# Properties predicted by machine learning

compound; theory; remark; ε_s
Sn₀.₃₅Si₀.₃₃In₀.₃₂O₁.₈₄ glass; ML-r²SCAN; a learned potential made the glass; 11.0
Hf₀.₈₁Ta₀.₁₉Ox glass; ML-r²SCAN; a learned potential made the glass; 19.3